Values estimated by a neural network for materials that may not exist.

Crystal	Symmetry	Functional	Bulk modulus [GPa]
monoclinic LaReO₄(GeO₃)	#4	ML-r²SCAN+rVV10	49.2
LaMg2Sn	P4/mmm	ML-DFT (r2SCAN)	48.0